# Values estimated by a neural network for materials that may not exist

ML-r2SCAN with HSE06 band edges predicts that Mg on Cu's site in CuNiRhS3 (P212121) (remark: further charges may be stable) has a transition level ε(+/0) measured from the VBM of 1.14 eV. ML-r2SCAN predicts that Sr4ScRh (C2/c, monoclinic) has an ωp of 1.84 eV. ML-r2SCAN+rVV10 with HSE06 band edges gives FeSi(110) (P2_13) on top of DyNiSb(100) (F-43m) (remark: 4f levels left out) a valence band discontinuity ΔEv (positive if higher in FeSi) of -0.36 eV. ML-r2SCAN gives Rb3LuSi3O9 (Pmn2_1, orthorhombic) a CBM effective mass of 0.48 m_0. ML-r2SCAN+rVV10 gives MoB(112) covered by Pb(111) (remark: this method failed a lab check) a work of separation (WoS) of 1.68 J/m^2. ML-r2SCAN predicts that Sc4SeS5 (C2/m) has a bulk modulus of 53 GPa. ML-r2SCAN+rVV10 gives an In2AlAsP2(110) slab (Cc, monoclinic) a VBM depth below vacuum of 5.50 eV. ML-r2SCAN+rVV10 predicts that Fm-3m Li2Se(111) on Pmn21 AgCd2GaS4(010) (remark: this method failed a lab check) has a work of interfacial separation of 0.48 J/m^2.